# Values estimated by a neural network for materials that may not exist (not simulated directly)

* PtAu3Cu [Cmcm]: ML-DFT (r2SCAN) incompressibility 174 GPa
* Au3Po2 [P21/m]: ML-DFT (r2SCAN) incompressibility 51.7 GPa
* ReCdTe2Cl6O2F8 [Pm]: ML-r2SCAN+rVV10 incompressibility 18.0 GPa
* TbDyC4 [C2/m]: ML-DFT (r2SCAN) incompressibility 116 GPa
* Si6SnGe2Mo3O27 [Pbcn]: ML-DFT (r2SCAN) incompressibility 90 GPa
* Mg5ZnAu [P4/mmm]: ML-DFT (r2SCAN) incompressibility 54 GPa
* NiRhAs [P4mm]: ML-DFT (r2SCAN) incompressibility 199 GPa
* Li2Ir(OH)6 [P-1]: ML-r2SCAN+rVV10 incompressibility 49.4 GPa
* La3AgSnS7 [P63]: ML-DFT (r2SCAN) incompressibility 58 GPa
* In31SiN32 [Pm-3m]: ML-DFT (r2SCAN) incompressibility 186 GPa
* Ba2Ni2Sn [R-3m]: ML-r2SCAN+rVV10 incompressibility 28.0 GPa
* Li2UO4 [Pnma]: ML-DFT (r2SCAN) incompressibility 79 GPa